Values estimated by a neural network for real and hypothetical materials (not calculations):

Y8MgSc3Ti3Zn3 (P-6m2), pair of Mg_Ti and Ti_Mg antisite defects, charge: 0 by ML-r2SCAN meta-GGA → energy to exchange two nearby atoms 0.07 eV
NbNi3Ga2 (P4/mmm), pair of Ga_Nb and Nb_Ga antisite defects, charge: 0 by ML-r2SCAN meta-GGA → energy to exchange two nearby atoms 0.67 eV
InRhO3 (R-3), pair of Rh_In and In_Rh antisite defects, charge: 0 by ML-r2SCAN meta-GGA → energy to exchange two nearby atoms 1.15 eV
Lu5GaS9 (P-1), pair of Ga_Lu and Lu_Ga antisite defects, charge: 0 by ML-r2SCAN+rVV10 → energy to exchange two nearby atoms 1.84 eV
ordered Ge0.5Si0.5 (P-6m2), pair of Si_Ge and Ge_Si antisite defects, charge: 0 by ML-r2SCAN meta-GGA → energy to exchange two nearby atoms 0.01 eV
ZrCoGe (P4/nmm), Co and Zr on each other's sites, charge: 0 by ML-r2SCAN meta-GGA → energy to exchange two nearby atoms 3.25 eV
SrMgCdP2 (P21/c), pair of Mg_Cd and Cd_Mg antisite defects, charge: 0 by ML-r2SCAN meta-GGA → energy to exchange two nearby atoms 0.25 eV
AlMo4Se8 (F-43m), pair of Al_Mo and Mo_Al antisite defects, charge: 0 by ML-r2SCAN meta-GGA → energy to exchange two nearby atoms 2.87 eV
CuPS3 (P42/mnm), pair of P_S and S_P antisite defects, charge: 0 by ML-r2SCAN meta-GGA → energy to exchange two nearby atoms 3.46 eV
InSc7O12 (P-1), pair of Sc_In and In_Sc antisite defects, charge: 0 by ML-r2SCAN meta-GGA → energy to exchange two nearby atoms -0.16 eV
GdTaS4 (P2/c), pair of Gd_Ta and Ta_Gd antisite defects, charge: 0 by ML-r2SCAN meta-GGA → energy to exchange two nearby atoms 2.23 eV
Li3YZnIn19Rh15 (P4), pair of Zn_In and In_Zn antisite defects, charge: 0 by ML-r2SCAN meta-GGA → energy to exchange two nearby atoms 0.00 eV